Estimated by a model fitted to DFT

| formula | symmetry | case | functional | remark | result |
|---|---|---|---|---|---|
| alpha-quartz silicon(IV) oxide | No. 154 | silicon-site barium next to oxygen-site iodine | estimated HSE06 | shallow levels aren't counted | (0/-1) level relative to the valence band maximum 3.12 eV |
| hafnon (hafnium(IV) silicate) | - | hafnium-site zirconium next to a copper interstitial defect | ML-predicted HSE06 | shallow levels aren't counted | (+1/0) level relative to the valence band maximum 5.35 eV |
| baddeleyite-type hafnium(IV) oxide | - | hafnium-site arsenic next to oxygen-site sulfur | ML-estimated HSE06 | shallow levels aren't counted | (+5/+3) level relative to the valence band maximum 1.38 eV |
| α-quartz germanium(IV) oxide | - | germanium-site tin next to germanium-site yttrium | surrogate HSE06 | shallow levels aren't counted | (+1/0) level relative to the valence band maximum 1.31 eV |
| cubic scandium sesquioxide | - | scandium-site gallium next to a nickel interstitial defect | ML-estimated HSE06 | shallow levels aren't counted | (+2/+1) level relative to the valence band maximum 2.33 eV |
| zinc-blende ZnS | F-43m | F on S's site next to Y on Zn's site | estimated HSE06 | shallow levels aren't counted | (0/-2) level relative to the valence band maximum 3.31 eV |
| 2H-tungsten(IV) selenide | - | tungsten-site calcium next to tungsten-site scandium | ML-HSE06 | shallow levels aren't counted | (+1/0) level relative to the valence band maximum 0.22 eV |
| corundum (aluminum(III) oxide) | - | aluminum-site carbon next to oxygen-site iodine | ML-HSE06 | shallow levels aren't counted | (0/-2) level relative to the valence band maximum 5.45 eV |